Compound	Symmetry	Functional	Bulk modulus [GPa]
InSn3Sb	Imm2	ML-r²SCAN+rVV10	43
NiZr₃S₆	R-3	ML-r²SCAN	66